# Values estimated by a neural network for known or invented materials

compound  symmetry  case  theory  four-phonon share of heat-carrying phonon scattering in per cent
calcium magnesium silicide CaMg15Si8  F-43m  at 300 K  ML-r2SCAN  6
Ag2SrSiSe4  I222  at 300 K  ML-r2SCAN  21